Machine-learning estimates, not calculations

Fm-3m NbN(100) on I4/mmm Ba3In2O6(001)
functional: ML-r²SCAN+rVV10
remark: this method failed a lab check: work of separation
ideal work of separation (W_sep): 1.36 J/m2